Surrogate-model predictions

Ru(10-10) deposited on SrZnO$_{2}$(100)
functional: ML-r²SCAN+rVV10
remark: this method failed a lab check: work of separation
work of interfacial separation: 1.59 J m-2

LaRh$_{2}$(110) deposited on TaNi$_{2}$(112)
functional: ML-r²SCAN+rVV10
work of interfacial separation: 4.35 J m-2

Cmcm NiB(010) on C2/m As2Te3(001)
functional: ML-r²SCAN+rVV10
remark: this method failed a lab check: work of separation
work of interfacial separation: 0.83 J m-2

cubic C(110) deposited on Sr$_{3}$SiO(100)
functional: ML-r²SCAN+rVV10
work of interfacial separation: 1.66 J m-2